Pt at infinite dilution in tin (Sn) [#227] was studied in ML-r2SCAN meta-GGA, where its heat of solution from its element equals 0.07 eV.
Within ML-r2SCAN with hybrid band edges, the interface between a-La$_{0.6}$Al$_{0.4}$O$_{1.5}$ and InGaAs$_{2}$ (remark: a learned potential made the glass; this method failed a lab check) is found to have an electron barrier of 2.97 eV.